Surrogate-model predictions

{"compound": "ferroelectric orthorhombic hafnium dioxide", "system": "Li-Si pair (Li_i–Si_Hf)", "method": "estimated HSE06", "binding energy (positive if they attract) (Si_Hf(+1) + Li_i(+1) → Si_Hf–Li_i(+2)) [eV]": 0.62}
{"compound": "zinc blende gallium(III) arsenide", "system": "Co-Cu pair (Co_i–Cu_Ga)", "method": "estimated HSE06", "binding energy (positive if they attract) (Fermi level at the valence band's top) [eV]": 0.45}
{"compound": "beta-gallia", "system": "C-Mg pair (C_i–Mg_Ga)", "method": "surrogate HSE06", "remark": "shallow levels aren't counted", "transition level above valence band (+2/+1) [eV]": 0.36}
{"compound": "2H-aluminium nitride", "system": "Co-Si pair (Co_i–Si_Al)", "method": "surrogate HSE06", "binding energy (positive if they attract) (Fermi level at mid-gap) [eV]": -0.6}
{"compound": "cubic boron nitride", "system": "Si-Se pair (Si_B–Se_N)", "method": "ML-HSE06", "remark": "shallow levels aren't counted", "transition level above valence band (+2/0) [eV]": 3.92}
{"compound": "beta-carborundum", "system": "S-Au pair (S_C–Au_Si)", "method": "ML-HSE06", "binding energy (positive if they attract) (Au_Si(-1) + S_C(+2) → Au_Si–S_C(+1)) [eV]": 1.79}
{"compound": "wurtzite gallium(III) nitride", "system": "Se-Cd pair (Se_N–Cd_Ga)", "method": "ML-estimated HSE06", "binding energy (positive if they attract) (Fermi level at mid-gap) [eV]": 0.56}
{"compound": "hafnium zirconate (HfZrO4)", "space_group": "Pc, No. 7", "system": "Fe-La pair (Fe_i–La_Hf), alloy in an ordered configuration", "method": "surrogate HSE06", "binding energy (positive if they attract) (La_Hf(-1) + Fe_i(+1) → La_Hf–Fe_i(0)) [eV]": 0.4}
{"compound": "alpha-Al2O3", "space_group": "R-3c", "system": "F on O's site next to interstitial Cu", "method": "ML-estimated HSE06", "remark": "shallow levels aren't counted", "transition level above valence band (+2/0) [eV]": 6.23}
{"compound": "α-quartz silicon dioxide", "space_group": "P3221, No. 154", "system": "Na-Cu pair (Na_i–Cu_i)", "method": "ML-estimated HSE06", "binding energy (positive if they attract) (Cu_i(-1) + Na_i(+1) → Cu_i–Na_i(0)) [eV]": 1.8}